- CoPt3Sr [Cmmm, orthorhombic]: ML-r2SCAN bare plasma frequency ω_pl 3.39 eV
- palladium ditelluride (0001)/hexagonal cadmium selenide (10-10) interface: ML-r²SCAN+rVV10 (remark: this method failed a lab check) interfacial work of separation 0.38 J m-2
- YHSe [P63/mmc], at 300 K: ML-r²SCAN+rVV10 κ_L (isotopically pure) 21.2 W/(m K)
- sodium chloride (110)/barium stannate (110) interface: ML-r²SCAN+rVV10 with HSE06 band edges valence band offset (film relative to the substrate) -0.85 eV
- HfO3Rb2 [Cmcm, orthorhombic], (110) face: ML-r²SCAN+rVV10 ionisation energy 3.39 eV
- FeMo in contact with amorphous alumina: ML-r2SCAN (remark: a learned potential made the glass) ideal work of separation with unrelaxed surfaces 2.32 J m-2
- zinc silicon nitride (010)/barium oxide (100) interface, coincidence cell 2: ML-r²SCAN+rVV10 with HSE06 band edges valence band offset (film relative to the substrate) 0.56 eV
- Ra2SeTe [R-3m, rhombohedral]: ML-r²SCAN+rVV10 isotopically pure average lattice thermal conductivity at 300 K (r2SCAN, BTE) 3.8 W/(m K)
- LaBiO3 [P21/m]: ML-r²SCAN and r²SCAN+rVV10 optical dielectric constant 4.82
- Ga3SbAs2 [Cmc21], O on As's site: ML-r²SCAN+rVV10 with HSE06 band edges (remark: further charges may be stable) (−1/0) acceptor level above the valence band 0.52 eV
- CaCd4Cl10 [I4/mmm, tetragonal]: ML-r2SCAN hole effective mass 2.72 m0
- Sc2Zn30Fe10Cu3Ni15 [P-42m]: ML-r2SCAN (remark: without LO-TO splitting) maximum zone-center phonon frequency (no LO-TO splitting) 286 cm^-1